Surrogate-model predictions

According to ML-estimated r²SCAN, Cr(i) migration in zincblende ZnTe (space group F-43m) (+2 charge state) has a migration barrier of 0.75 eV.
According to surrogate HSE, V(As)-mediated F(As) diffusion in ordered zincblende GaInAs2 (space group P-4m2) (+3 charge state) has a migration barrier of 2.2 eV.
According to ML-r²SCAN, V(Si)-mediated Ni(Si) diffusion in 4H-SiC (space group P63mc) (+1 charge state) has a migration barrier of 4.43 eV.
At the ML-estimated HSE level, Bi(i) migration in zincblende ZnS (space group F-43m) (+1 charge state) shows a migration barrier of 0.85 eV.
At the ML-HSE level, V(O)-mediated Si(O) diffusion in polar orthorhombic HfO2 (space group Pca21) (-2 charge state) shows a migration barrier of 3.32 eV.